Machine-learning estimates, not calculations

Within estimated r²SCAN+rVV10, hexagonal Co (10-10)/rhombohedral MgPdF6 (01-12) (remark: this method failed a lab check: work of separation) is found to have a work of separation of 1.84 J/m².
fcc Ag (100)/orthorhombic InS (100) was studied in estimated r²SCAN+rVV10 (remark: this method failed a lab check: work of separation), where its work of separation equals 0.74 J/m².
Within estimated r²SCAN+rVV10, A15 Nb3Te (111)/rhombohedral Bi2Te2S (0001) (remark: this method failed a lab check: work of separation) is found to have a work of separation of 2.03 J/m².
Within estimated r²SCAN+rVV10, pyrite-type CuS2 (100)/cubic CoAl2O4 (100) (remark: this method failed a lab check: work of separation) is found to have a work of separation of 1.09 J/m².
the interface between Ru (0001) and rutile-type IrO2 (100) was studied in estimated r²SCAN+rVV10 (remark: this method has passed no lab check, and failed one on pairs that react), where its work of separation equals 3.38 J/m².
Within estimated r²SCAN+rVV10, hexagonal Re (0001)/cubic LaSe (100) is found to have a work of separation of 2.07 J/m².
Fm-3m La(111) on P63/m Si3N4(0001) was studied in estimated r²SCAN+rVV10 (remark: this method failed a lab check: work of separation), where its work of separation equals 3.61 J/m².
L21 Co2FeAl (110)/cubic CsPbF3 (110) was studied in estimated r²SCAN+rVV10 (remark: this method failed a lab check: work of separation), where its work of separation equals 0.76 J/m².